These calculated values have been blurred a little, so none is exact.

The predicted E_mig for 3D diffusion for vanadium migration by the interstitial mechanism in BN (F-43m, zinc-blende, charge +2, unpaired electrons: 3) (remark: If the spin changes on the way, to 1 unpaired electrons, the barrier in r2SCAN could be as low as 1.42 eV; If the spin changes on the way, to 1 unpaired electrons, the barrier in HSE06 could be as low as 1.44 eV), using approximate r²SCAN, is about 1.99 eV.
For the E_mig for 3D diffusion of interstitial hydrogen (H_i) diffusion in 3C-silicon carbide (F-43m, 1+ charge state), approximate r²SCAN yields about 0.74 eV.
For the E_mig for 3D diffusion of interstitial calcium (Ca_i) diffusion in zinc-blende ZnSe (F-43m, 2+ charge state), approximate HSE yields about 1.13 eV.
Turning to interstitial vanadium diffusion in rutile titanium dioxide (P42/mnm, 5+ charge state) (remark: In r2SCAN a form with the displaced host atom further from the guest, or the host further rearranged, lies up to 0.3 eV below the lowest compact form), the approximate HSE migration barrier height along [0 0 1] amounts to 0.23 eV.
If you need the E_mig for 3D diffusion for interstitial lithium (Li_i) diffusion in garnet YAG (Ia-3d, 1+ charge state), approximate r²SCAN gives 0.19 eV.
We report the approximate r²SCAN E_mig for 3D diffusion for Ni migration by the vacancy mechanism in CaF2 (Fm-3m, fluorite-type, on Ca's site, paired with a vacancy of Ca, charge -2, unpaired electrons: 2) as about 1.16 eV.
The approximate r²SCAN data give the E_mig for 3D diffusion for vacancy-assisted diffusion of substitutional niobium on iridium sites in fcc iridium (Fm-3m) as 2.42 eV.
With approximate r²SCAN, the E_mig for 3D diffusion for vacancy-assisted diffusion of substitutional aluminum on magnesium sites in rock-salt magnesium oxide (Fm-3m, 1- charge state) is 2.3 eV.
Note that the approximate r²SCAN E_mig for 3D diffusion for interstitial silver (Ag_i) diffusion in monoclinic hafnium oxide (P21/c, 1+ charge state) is 2.54 eV.
Q: What is the approximate r²SCAN ΔE_m for migration in the (0 0 1) plane for interstitial sulfur (S_i) diffusion in 4H-silicon carbide (P63mc, neutral charge state)? A: 1.22 eV.
